Estimated by a model fitted to DFT

a cubic TbHg(111)/hexagonal Hf3Al3C5(0001) stack was studied in ML-estimated r2SCAN+rVV10, where its work of separation equals 2.49 J/m².
a hexagonal TaB2(10-11)/NaCl-type ThSe(100) stack was studied in ML-estimated r2SCAN+rVV10, where its work of separation equals 2.01 J/m².
a hexagonal TiB2(10-12)/spinel ZnCr2O4(100) stack was studied in ML-estimated r2SCAN+rVV10 (remark: this method failed a lab check: work of separation), where its work of separation equals 4 J/m².
Within ML-estimated r2SCAN+rVV10, a hexagonal WN(0001)/monoclinic YTaO4(001) stack (remark: this method failed a lab check: work of separation) is found to have a work of separation of 2.36 J/m².
Within ML-estimated r2SCAN+rVV10, a M'-type GdTaO4(11-1)/Nowotny–Juza LiZnN(100) stack is found to have a work of separation of 1.16 J/m².
Im-3m Mo(100) on P63/mmc Ti3Al(10-10) was studied in ML-estimated r2SCAN+rVV10, where its work of separation equals 4.8 J/m².
Within ML-estimated r2SCAN+rVV10, Bi(0001)/TiSi2(111) (C54 type) (remark: this method has passed no lab check, and failed one on pairs that react) is found to have a work of separation of 0.62 J/m².
Within ML-estimated r2SCAN+rVV10, a L12 ThRh3(100)/tetragonal ZnSnAs2(100) stack (remark: this method failed a lab check: work of separation) is found to have a work of separation of 4.03 J/m².
Within ML-estimated r2SCAN+rVV10, a rhombohedral Bi(0001)/cubic RbF(100) stack (remark: this method failed a lab check: work of separation) is found to have a work of separation of 0.19 J/m².
a tetragonal TaTe4(110)/fcc Cu(100) stack was studied in ML-estimated r2SCAN+rVV10, where its work of separation equals 1.39 J/m².
Within ML-estimated r2SCAN+rVV10, a cubic ScPd3(111)/CrSi2-type TaGe2(0001) stack is found to have a work of separation of 3.49 J/m².
a cubic Ta3Al2C(100)/tetragonal HfH2(112) stack was studied in ML-estimated r2SCAN+rVV10, where its work of separation equals 3.49 J/m².
Within ML-estimated r2SCAN+rVV10, Pm-3m TmAu(100) on Fd-3m YRh2(110) is found to have a work of separation of 3.61 J/m².
Within ML-estimated r2SCAN+rVV10, a tetragonal Ti5Se4(100)/face-centered cubic Rh(111) stack is found to have a work of separation of 2.38 J/m².
Within ML-estimated r2SCAN+rVV10, a cubic CdSe(100)/cubic ZnTe(100) stack is found to have a work of separation of 1.41 J/m².
Within ML-estimated r2SCAN+rVV10, a CsCl-type PrMg(110)/rhombohedral Ba2PCl(10-14) stack (remark: this method failed a lab check: work of separation) is found to have a work of separation of 0.82 J/m².